Rough figures, taken from calculations and perturbed at random

Formula & Symmetry & Case & Functional & Remark & Result \\
\hline
m-zirconium oxide & - & Ca atom occupying a Zr lattice site neighboring a missing O atom & approximate HSE06 & - & binding energy (energy released on pairing) for Fermi level in the middle of the gap 1.78 eV \\
ZnO (zinc(II) oxide) & - & Mg atom occupying a Zn lattice site neighboring a S atom occupying an O lattice site & approximate HSE06 & - & binding energy (energy released on pairing) for (Mg_Zn-S_O)^{0} formed from Mg_Zn^{0} + S_O^{0} -0.29 eV \\
diamond cubic Si & Fd-3m & interstitial C next to interstitial O & approximate HSE06 & - & binding energy (energy released on pairing) for Fermi level in the middle of the gap 1.44 eV \\
β-Ga2O3 & C2/m & Hf on Ga's site next to Zr on Ga's site & approximate HSE06 & - & binding energy (energy released on pairing) for (Hf_Ga-Zr_Ga)^{+2} formed from Hf_Ga^{+1} + Zr_Ga^{+1} -0.29 eV \\
h-BN & P63/mmc & N on B's site next to N on B's site & approximate HSE06 & - & binding energy (energy released on pairing) for (N_B-N_B)^{0} formed from N_B^{0} + N_B^{0} -0.01 eV \\
rhombohedral lanthanum aluminum oxide & - & Si atom occupying an Al lattice site neighboring a missing Al atom & approximate HSE06 & the host may rearrange around Si_Al–v_Al(+2); the host may rearrange around v_Al(+1) & binding energy (energy released on pairing) for (Si_Al-V_Al)^{+2} formed from Si_Al^{+1} + V_Al^{+1} 0.23 eV \\
zincblende zinc(II) sulfide & - & zinc divacancy & approximate HSE06 & v_Zn–v_Zn(+1) can rearrange into a lower defect; the host may rearrange around v_Zn–v_Zn(+1); v_Zn–v_Zn can rearrange into a lower defect; the host may rearrange around v_Zn(+1) & binding energy (energy released on pairing) for (V_Zn-V_Zn)^{+1} formed from V_Zn^{0} + V_Zn^{+1} 1.03 eV \\
AlN (aluminum nitride) & - & Ga atom occupying an Al lattice site neighboring a Li atom occupying an Al lattice site & approximate HSE06 & - & binding energy (energy released on pairing) for neutral defects -0.09 eV \\
GaN (gallium(III) nitride) & - & Cd atom occupying a Ga lattice site neighboring a missing N atom & approximate HSE06 & - & binding energy (energy released on pairing) for (Cd_Ga-V_N)^{0} formed from Cd_Ga^{-1} + V_N^{+1} 2.24 eV \\
4H-silicon carbide & - & P atom occupying a Si lattice site neighboring a P atom occupying a Si lattice site & approximate HSE06 & - & binding energy (energy released on pairing) for (P_Si-P_Si)^{+2} formed from P_Si^{+1} + P_Si^{+1} -0.4 eV \\
tetragonal stannous oxide & - & Ga atom occupying a Sn lattice site neighboring a Ga atom occupying a Sn lattice site & approximate HSE06 & - & binding energy (energy released on pairing) for neutral defects 0.4 eV \\
alpha-aluminium oxide & R-3c & Cl atom occupying an O lattice site neighboring the H interstitial & approximate HSE06 & a lower state of Cl_O–H_i(+3) may be missing & binding energy (energy released on pairing) for (Cl_O-H_i)^{+3} formed from Cl_O^{+1} + H_i^{+1} + h⁺ 0.82 eV \\